ML estimates for real and hypothetical materials (not first-principles results)

With ML-r2SCAN+rVV10, we obtain for CaYAgTe3 [Pnma] an effective mass of electrons of 0.63 m_e. Calculations on Cs6W4S25 [C2/c] with ML-HSE06 yield a predicted Eg of 2.68 eV.